Estimated by a model fitted to DFT

At the ML-estimated HSE06 level, a complex of a Ge atom occupying a Ga site and a Na atom at an interstitial site in wurtzite GaN (remark: shallow levels aren't counted) shows a (+2/0) level measured from the valence band maximum of 3.14 eV.
According to estimated HSE06, La on Hf's site next to interstitial Mn in monoclinic HfO2 (P21/c) (remark: shallow levels aren't counted) has a ε(+2/+1) referenced to the valence band edge of 2.21 eV.
At the ML-predicted HSE06 level, the nearest-neighbour pair of substitutional C on the N site and a single P atom replacing Al in wurtzite AlN (P63mc) (remark: shallow levels aren't counted) shows a transition level above valence band (+1/-1) of 4.61 eV.
According to ML-predicted HSE06, a N_O substitution beside As on the O site in Hf0.5Zr0.5O2 in hafnia's polar orthorhombic form, with Hf and Zr in alternate (001) planes (remark: shallow levels aren't counted) has a +4/+2 charge-state transition energy above the VBM of 2.16 eV.